Surrogate-model predictions

rhombohedral Ba₃Nb₂O₈(0001)/rhombohedral GaGeTe(0001) by estimated r2SCAN+rVV10 => work of separation 0.26 J/m²
hexagonal MoSe₂(0001)/rhombohedral CuAlO₂(112̄0) by estimated r2SCAN+rVV10 => work of separation 0.5 J/m²
cubic YPt₂(111)/orthorhombic InI(001) by estimated r2SCAN+rVV10 (remark: this method failed a lab check: work of separation) => work of separation 1.59 J/m²
I4/mcm SrS2(112) on Pa-3 PtAs2(100) by estimated r2SCAN+rVV10 => work of separation 0.87 J/m²
hexagonal Be(0001)/rhombohedral TlBiS₂(0001) by estimated r2SCAN+rVV10 (remark: this method failed a lab check: work of separation) => work of separation 0.41 J/m²
P21212 Pd7Se4(010) on P63/mmc Ti(10-11) by estimated r2SCAN+rVV10 => work of separation 4.48 J/m²
orthorhombic Ru₅Si₃(010)/cubic HfC(100) by estimated r2SCAN+rVV10 => work of separation 3.01 J/m²
cubic Rh(111)/tetragonal BaWO₄(001) by estimated r2SCAN+rVV10 (remark: this method failed a lab check: work of separation) => work of separation 0.86 J/m²
Sr(111) on MgWO4(010) (wolframite structure) by estimated r2SCAN+rVV10 (remark: this method failed a lab check: a work of adhesion's change between two substrates) => work of separation 1.16 J/m²
cubic Pt(111)/rhombohedral BaSnF₆(011̄2) by estimated r2SCAN+rVV10 (remark: this method failed a lab check: work of separation) => work of separation 0.5 J/m²
hexagonal YCu₅(0001)/hexagonal AuSn(101̄0) by estimated r2SCAN+rVV10 => work of separation 2.33 J/m²
orthorhombic SrNbO₃(010)/cubic CsCl(110) by estimated r2SCAN+rVV10 (remark: this method failed a lab check: work of separation) => work of separation 0.8 J/m²